Surrogate-model predictions

With estimated r2SCAN+rVV10, we obtain for the tetragonal CrO2(110)/cubic CaO(100) interface (remark: this method failed a lab check: work of separation) a W_sep of 1.16 J/m².
Calculations on the Pu2C3-type Y2C3(100)/rhombohedral Ni3S2(10-11) interface with estimated r2SCAN+rVV10 yield a W_sep of 2.21 J/m².
Calculations on the cubic YB6(110)/cubic VH2(110) interface with estimated r2SCAN+rVV10 yield a W_sep of 3.25 J/m².
With estimated r2SCAN+rVV10, we obtain for the orthorhombic Ir2Si(001)/orthorhombic Ta5B6(010) interface a W_sep of 5.3 J/m².
With estimated r2SCAN+rVV10, we obtain for Fm-3m ErSb(100) on P63/mcm Ta5N6(0001) a W_sep of 1.98 J/m².
With estimated r2SCAN+rVV10, we obtain for the tetragonal MnGa(001)/CrB-type NiB(111) interface a W_sep of 3.84 J/m².
With estimated r2SCAN+rVV10, we obtain for the cubic LaNi2(100)/hexagonal LaGa2(0001) interface a W_sep of 2.74 J/m².
Calculations on the tetragonal NbAs(101)/orthorhombic ZrTe5(010) interface with estimated r2SCAN+rVV10 yield a W_sep of 0.74 J/m².
Calculations on the antifluorite-structured Li2O(110)–CuPd(110) interface with estimated r2SCAN+rVV10 (remark: this method failed a lab check: a work of adhesion's change between two substrates) yield a W_sep of 1.37 J/m².
With estimated r2SCAN+rVV10, we obtain for the trigonal Pr2O2S(01-11)/tetragonal Zr3GeO8(101) interface a W_sep of 1.56 J/m².
With estimated r2SCAN+rVV10, we obtain for Pnma PtGe(001) on C2/m Hf2Te(001) a W_sep of 1.56 J/m².
Calculations on Fm-3m Al(100) on R-3m Pt3Te4(0001) with estimated r2SCAN+rVV10 yield a W_sep of 0.84 J/m².
With estimated r2SCAN+rVV10, we obtain for the FeB-structured TiB(101)–Zr(0001) interface (remark: this method has passed no lab check, and failed one on pairs that react) a W_sep of 4.79 J/m².
With estimated r2SCAN+rVV10, we obtain for P63/mmc Cd(0001) on Pna21 ZnCl2(010) (remark: this method failed a lab check: work of separation) a W_sep of 0.32 J/m².
With estimated r2SCAN+rVV10, we obtain for the rhombohedral Bi(01-15)/orthorhombic MoP2(010) interface a W_sep of 0.85 J/m².
Calculations on P4/mmm MnPd(110) on Pm-3m TiIr3(110) with estimated r2SCAN+rVV10 yield a W_sep of 4.23 J/m².
Calculations on P63/mmc Er(10-10) on P4/mmm FePt(101) with estimated r2SCAN+rVV10 yield a W_sep of 3.7 J/m².
With estimated r2SCAN+rVV10, we obtain for the B2 TiTc(100)/trigonal BaMg2Sb2(0001) interface (remark: this method failed a lab check: work of separation) a W_sep of 2.14 J/m².
With estimated r2SCAN+rVV10, we obtain for the cubic TaC(100)/hexagonal WB2(0001) interface a W_sep of 4.29 J/m².
With estimated r2SCAN+rVV10, we obtain for P4/nmm PbBrF(001) on I-4 ZnIn2Se4(001) a W_sep of 0.4 J/m².
With estimated r2SCAN+rVV10, we obtain for the FeB-type ZrGe(001)/orthorhombic Y4C5(100) interface a W_sep of 1.48 J/m².
With estimated r2SCAN+rVV10, we obtain for the rock salt-structured ZrN(001)–Mg(0001) interface (remark: this method has passed no lab check, and failed one on pairs that react) a W_sep of 1.29 J/m².
Calculations on P63mc MoN(10-10) on P-6m2 NbN(10-10) with estimated r2SCAN+rVV10 yield a W_sep of 3.41 J/m².
Calculations on the cubic VN(100)/rhombohedral Pt3Te4(0001) interface with estimated r2SCAN+rVV10 yield a W_sep of 0.84 J/m².